Be$_2$SnGeP$_4$ (space group P$\bar{4}$m2, tetragonal) by ML-HSE => predicted band gap 0.95 eV
C₆H₄Cl₂AuN₂Se (space group P2₁/m) by ML-r2SCAN+rVV10 => m$_h$* 3.6 m₀
(HfO$_2$)$_{0.809}$(Y$_2$O$_3$)$_{0.124}$(TiO$_2$)$_{0.067}$ glass by ML-r²SCAN (remark: a learned potential made the glass) => low-frequency dielectric constant 19.7
Zr$_5$Sn$_3$Sb (space group P6$_3$/mcm, hexagonal) by ML-r²SCAN => predicted band gap 0.00 eV